Machine-learning estimates, not calculations

1. Pnma SrRuO3(010) on I-4 Cu2ZnSnSe4(100): ML-estimated r2SCAN+rVV10 (remark: this method failed a lab check: work of separation) interfacial work of separation 1.09 J/m^2
2. CuAl(11-2)/Cu2GeTe3(010) junction: ML-estimated r2SCAN+rVV10 interfacial work of separation 1.16 J/m^2
3. cubic CdSe(110)/t-HfO2(100) junction: ML-estimated r2SCAN+rVV10 interfacial work of separation 0.73 J/m^2
4. Mo3Ga(111)/Tl2O(0001) junction: ML-estimated r2SCAN+rVV10 (remark: this method failed a lab check: work of separation) interfacial work of separation 1.56 J/m^2
5. RuAl(110) in contact with lithium metasilicate-structured Li2SiO3(100): ML-estimated r2SCAN+rVV10 (remark: this method failed a lab check: a work of adhesion's change between two substrates) interfacial work of separation 0.67 J/m^2
6. Fm-3m ZrN(100) on Fm-3m HgF2(111): ML-estimated r2SCAN+rVV10 (remark: this method failed a lab check: work of separation) interfacial work of separation 3.34 J/m^2
7. MnAl(001)/Fe3Si(100) junction: ML-estimated r2SCAN+rVV10 interfacial work of separation 5.95 J/m^2
8. LaGa2(10-11)/PdCoO2(01-12) junction: ML-estimated r2SCAN+rVV10 interfacial work of separation 2.13 J/m^2
9. C2/m Nb6C5(021) on Pm-3m TiIr3(111): ML-estimated r2SCAN+rVV10 interfacial work of separation 4.13 J/m^2
10. HfB12(111)/TbZn(100) junction: ML-estimated r2SCAN+rVV10 interfacial work of separation 4.38 J/m^2
11. MgI2(0001)/KErS2(0001) junction: ML-estimated r2SCAN+rVV10 interfacial work of separation 0.19 J/m^2
12. Fd-3m SrPd2(110) on Pnma Ir2Si(001): ML-estimated r2SCAN+rVV10 interfacial work of separation 3.34 J/m^2